Estimated by a model fitted to DFT

film of CuAu(110) [P4/mmm] on thallium(I) oxide (0001) [R-3m]
functional: ML-estimated r2SCAN+rVV10
remark: this method failed a lab check: work of separation
work of interfacial separation: 1.06 J m-2

P4/nmm ZrS(001) on P41212 SiO2(001)
functional: ML-estimated r2SCAN+rVV10
remark: this method failed a lab check: work of separation
work of interfacial separation: 1.41 J m-2

film of copper aluminum diselenide (103) [I-42d] on sodium chloride (110) [Fm-3m]
functional: ML-estimated r2SCAN+rVV10
work of interfacial separation: 0.37 J m-2

film of CuAu₃(111) [Pm-3m] on magnesium bromide (0001) [P-3m1]
functional: ML-estimated r2SCAN+rVV10
remark: this method failed a lab check: work of separation
work of interfacial separation: 0.32 J m-2

I4/mmm VNi3(001) on Fm-3m Rb2PtCl6(111)
functional: ML-estimated r2SCAN+rVV10
remark: this method failed a lab check: work of separation
work of interfacial separation: 1.31 J m-2

R32 Ni3S2(10-11) on I-42d CdSnP2(110)
functional: ML-estimated r2SCAN+rVV10
remark: this method failed a lab check: work of separation
work of interfacial separation: 1.09 J m-2

film of trivanadium silicide (100) [Pm-3n] on HfMo₂(100) [Fd-3m]
functional: ML-estimated r2SCAN+rVV10
work of interfacial separation: 5.04 J m-2

film of ZrIr₃(110) [Pm-3m] on calcium zirconate (100) [Pnma]
functional: ML-estimated r2SCAN+rVV10
remark: this method failed a lab check: work of separation
work of interfacial separation: 2.43 J m-2

film of ditungsten carbide (010) [Pbcn] on Zr₃AlN(010) [Cmcm]
functional: ML-estimated r2SCAN+rVV10
work of interfacial separation: 4.64 J m-2

film of Zr₃Al₃C₅(0001) [P6₃/mmc] on silicon(111) [Fd-3m]
functional: ML-estimated r2SCAN+rVV10
remark: this method failed a lab check: work of separation
work of interfacial separation: 2.83 J m-2

P-1 Te3SeO8(001) on F-43m GaN(100)
functional: ML-estimated r2SCAN+rVV10
work of interfacial separation: 0.95 J m-2

film of Ti₂AlN(0001) [P6₃/mmc] on Nb₃Te₄(10-10) [P6₃/m]
functional: ML-estimated r2SCAN+rVV10
work of interfacial separation: 2.31 J m-2

film of palladium(110) [Fm-3m] on potassium arsenide (10-10) [P6₃/mmc]
functional: ML-estimated r2SCAN+rVV10
remark: this method failed a lab check: work of separation
work of interfacial separation: 1.47 J m-2

film of molybdenum dioxide (100) [P4₂/mnm] on copper aluminum diselenide (103) [I-42d]
functional: ML-estimated r2SCAN+rVV10
remark: this method failed a lab check: work of separation
work of interfacial separation: 1.41 J m-2

film of tantalum monoboride (010) [Cmcm] on SrPd₂(111) [Fd-3m]
functional: ML-estimated r2SCAN+rVV10
work of interfacial separation: 2.68 J m-2

film of germanium(111) [Fd-3m] on Ca₄As₂O(101) [I4/mmm]
functional: ML-estimated r2SCAN+rVV10
work of interfacial separation: 1.26 J m-2